Within an ML model of the study of adsorption in HSE06+D4 (starting from r2SCAN's structures), the (110) surface of MgZr3Os2 (P4/mmm) is found to have an adsorption energy of O by HSE06+D4 of -2.95 eV.
Within ML-r2SCAN, the (12-32) surface of HgCdO2 (R-3m) is found to have a surface energy of 0.57 J/m².
the HfO₂(210) (Pca2₁)/RbH(100) (Fm3̄m) interface was studied in ML-r2SCAN+rVV10 with HSE06 band edges, where its valence offset (film less substrate) equals -1.31 eV.
Within ML-r2SCAN+U, NiAu₂F₈ (P2₁/c, No. 14) is found to have a shear modulus of 17.1 GPa.
Within ML-HSE06+SOC, the In₀.₄₃₇₅Ga₀.₅₆₂₅As₀.₅P₀.₅–InₓGa₁₋ₓP (x = 0.3125) heterointerface, pseudomorphic on GaAs(110) (remark: this method failed a lab check) is found to have a hole barrier from the first layer into the second of 0.31 eV.
Within ML-r2SCAN with HSE06 band edges, ReB2 on AlN(10-10) (remark: this method failed a lab check) is found to have an electron barrier of 2.41 eV.
Fm-3m PbTe(100) on Cmce P(010) was studied in ML-r2SCAN+rVV10 with HSE06 band edges, where its valence offset (film less substrate) equals -0.27 eV.
Within ML-PBEsol, Sc₅Si₃ (P6₃/mcm, No. 193) is found to have a shear modulus of 73 GPa.
Within ML-r2SCAN, the Ta₃Ga/a-HfO₂ interface, with 7 interfacial O atoms per nm² (remark: a learned potential made the glass) is found to have a unrelaxed work of separation of 2.80 J/m².
Within ML-r2SCAN+rVV10, MoP(101̄0) (P6̄m2) grown on CuRhO₂(011̄2) (R3̄m) (remark: this method failed a lab check) is found to have a work of separation of 1.99 J/m².
Within ML-r2SCAN+U, Gd₂Zn₄SnSe₃O₅ (P2₁/m, No. 11) is found to have a bulk modulus of 76 GPa.
Within ML-r2SCAN+rVV10, RbTbSe₂(101̄1) (R3̄m) grown on AlP(110) (F4̄3m) (remark: this method failed a lab check) is found to have a work of separation of 0.42 J/m².